Q: What does ML-HSE06 hybrid DFT give for amorphous Se52Sr48 oxynitride with 18% N (remark: a learned potential made the glass)?
A: The predicted band gap (tail states included) is 3.78 eV.

Q: What does ML-r2SCAN meta-GGA give for a-TaAlSiO<sub>x</sub> (Ta:Al:Si = 51:39:10) (remark: a learned potential made the glass)?
A: The predicted band gap (tail states included) is 3.74 eV.

Q: What does ML-HSE06 hybrid DFT give for a-Ga–Si–Te–Se (41 at.% Ga, 7 at.% Si, 24 at.% Te and 28 at.% Se) (remark: a learned potential made the glass)?
A: The predicted band gap E<sub>g</sub> excluding band-tail states is 2.14 eV.

Q: What does ML-r²SCAN+D3 give for a-Si–Sb–S (16 at.% Si, 15 at.% Sb and 69 at.% S) (remark: a learned potential made the glass)?
A: The predicted band gap E<sub>g</sub> excluding band-tail states is 2.22 eV.

Task: estimate the ML-r2SCAN meta-GGA result for amorphous Ta56Si44 oxynitride with 7% N (remark: a learned potential made the glass).
Answer: predicted band gap (tail states included) 3.24 eV

Q: What does ML-HSE06 hybrid DFT give for amorphous As88Al12 oxynitride with 38% N (remark: a learned potential made the glass)?
A: The predicted band gap (tail states included) is 3.27 eV.

Q: What does ML-r²SCAN+D3 give for a-Ge–As–S (14 at.% Ge, 48 at.% As and 38 at.% S) (remark: a learned potential made the glass)?
A: The predicted band gap E<sub>g</sub> excluding band-tail states is 1.68 eV.

Task: estimate the ML-HSE06 hybrid DFT result for a-Si-Mg-O-N (cation ratio Si:Mg = 54:46, N/(N+O) = 0.18) (remark: a learned potential made the glass).
Answer: predicted band gap (tail states included) 4.42 eV

Task: estimate the ML-r²SCAN+D3 result for amorphous Si17As7Se76 (remark: a learned potential made the glass).
Answer: predicted band gap E<sub>g</sub> excluding band-tail states 1.91 eV

Task: estimate the ML-HSE06 hybrid DFT result for amorphous Si13Se54Te33 (remark: a learned potential made the glass).
Answer: predicted band gap E<sub>g</sub> excluding band-tail states 1.78 eV

Task: estimate the ML-r2SCAN meta-GGA result for a-Ga-La-Al-O-N (cation ratio Ga:La:Al = 56:26:18, N/(N+O) = 0.39) (remark: a learned potential made the glass).
Answer: predicted band gap (tail states included) 2.61 eV

Task: estimate the ML-HSE06 hybrid DFT result for a-Si–Sb–Se (56 at.% Si, 13 at.% Sb and 31 at.% Se) (remark: a learned potential made the glass).
Answer: predicted band gap E<sub>g</sub> excluding band-tail states 1.87 eV

Task: estimate the ML-r2SCAN meta-GGA result for amorphous Si57Mg39Sc4 oxynitride with 25% N (remark: a learned potential made the glass).
Answer: predicted band gap (tail states included) 3.40 eV

Q: What does ML-r²SCAN+D3 give for a-Sb–Te–Se (22 at.% Sb, 64 at.% Te and 14 at.% Se) (remark: a learned potential made the glass)?
A: The predicted band gap E<sub>g</sub> excluding band-tail states is 0.89 eV.

Task: estimate the ML-HSE06 hybrid DFT result for a-Ge–Si–As–Se–S (17 at.% Ge, 21 at.% Si, 17 at.% As, 9 at.% Se and 36 at.% S) (remark: a learned potential made the glass).
Answer: predicted band gap E<sub>g</sub> excluding band-tail states 2.33 eV

Q: What does ML-HSE06 hybrid DFT give for a-Si-Ta-O-N (cation ratio Si:Ta = 67:33, N/(N+O) = 0.07) (remark: a learned potential made the glass)?
A: The predicted band gap (tail states included) is 4.21 eV.

Task: estimate the ML-r²SCAN+D3 result for a-Ge–Te (52 at.% Ge and 48 at.% Te) (remark: a learned potential made the glass).
Answer: predicted band gap E<sub>g</sub> excluding band-tail states 0.98 eV

Q: What does ML-HSE06 hybrid DFT give for amorphous Ge32As10Ga4S45Te9 (remark: a learned potential made the glass)?
A: The predicted band gap E<sub>g</sub> excluding band-tail states is 2.07 eV.

Q: What does ML-r2SCAN meta-GGA give for a-SiAlTiO<sub>x</sub> (Si:Al:Ti = 60:31:9) (remark: a learned potential made the glass)?
A: The predicted band gap (tail states included) is 3.20 eV.

Q: What does ML-HSE06 hybrid DFT give for a-As–Sb–S (44 at.% As, 8 at.% Sb and 48 at.% S) (remark: a learned potential made the glass)?
A: The predicted band gap E<sub>g</sub> excluding band-tail states is 2.31 eV.

Q: What does ML-r²SCAN+D3 give for a-Ge–Sb–Se–S (36 at.% Ge, 15 at.% Sb, 11 at.% Se and 38 at.% S) (remark: a learned potential made the glass)?
A: The predicted band gap E<sub>g</sub> excluding band-tail states is 1.47 eV.

Task: estimate the ML-r2SCAN meta-GGA result for a-Si-Al-Sc-O-N (cation ratio Si:Al:Sc = 80:13:7, N/(N+O) = 0.12) (remark: a learned potential made the glass).
Answer: predicted band gap (tail states included) 3.73 eV

Q: What does ML-r2SCAN meta-GGA give for a-TaGeMgO<sub>x</sub> (Ta:Ge:Mg = 50:45:5) (remark: a learned potential made the glass)?
A: The predicted band gap (tail states included) is 3.79 eV.

Task: estimate the ML-r2SCAN meta-GGA result for a-ScSiAlSrO<sub>x</sub> (Sc:Si:Al:Sr = 39:28:26:7) (remark: a learned potential made the glass).
Answer: predicted band gap (tail states included) 4.28 eV

Q: What does ML-r2SCAN meta-GGA give for amorphous Ge54Sr46 oxynitride with 17% N (remark: a learned potential made the glass)?
A: The predicted band gap (tail states included) is 2.95 eV.

Task: estimate the ML-r²SCAN+D3 result for a-Si–As–Te–Se (22 at.% Si, 29 at.% As, 18 at.% Te and 31 at.% Se) (remark: a learned potential made the glass).
Answer: predicted band gap E<sub>g</sub> excluding band-tail states 1.61 eV

Q: What does ML-r²SCAN+D3 give for a-Ge–Te–Se (51 at.% Ge, 13 at.% Te and 36 at.% Se) (remark: a learned potential made the glass)?
A: The predicted band gap E<sub>g</sub> excluding band-tail states is 1.29 eV.

Task: estimate the ML-HSE06 hybrid DFT result for a-AlSiLaTaO<sub>x</sub> (Al:Si:La:Ta = 41:31:15:13) (remark: a learned potential made the glass).
Answer: predicted band gap (tail states included) 5.38 eV

Task: estimate the ML-r2SCAN meta-GGA result for a-SiYTaTiO<sub>x</sub> (Si:Y:Ta:Ti = 58:20:17:5) (remark: a learned potential made the glass).
Answer: predicted band gap (tail states included) 3.69 eV

Q: What does ML-r²SCAN+D3 give for a-Ga–As–Sb–S (14 at.% Ga, 26 at.% As, 6 at.% Sb and 54 at.% S) (remark: a learned potential made the glass)?
A: The predicted band gap E<sub>g</sub> excluding band-tail states is 1.75 eV.

Task: estimate the ML-r2SCAN meta-GGA result for amorphous aluminum silicon oxide (Si/(Al+Si) = 0.21) (remark: a learned potential made the glass).
Answer: predicted band gap (tail states included) 4.29 eV

Q: What does ML-HSE06 hybrid DFT give for amorphous Ga14Si6Te75S5 (remark: a learned potential made the glass)?
A: The predicted band gap E<sub>g</sub> excluding band-tail states is 1.33 eV.